Estimated by a model fitted to DFT

When tetragonal SrGa<sub>4</sub>(101) on a body-centered cubic Mo(110) substrate is calculated with estimated r2SCAN+rVV10, the work per unit area to separate the interface into two free surfaces is 3.38 J/m^2.
We ran estimated r2SCAN+rVV10 on P6/mmm TiB2(0001) on P42/nmc ZrO2(101) (remark: this method failed a lab check: work of separation) and found that its work per unit area to separate the interface into two free surfaces is 2.71 J/m^2.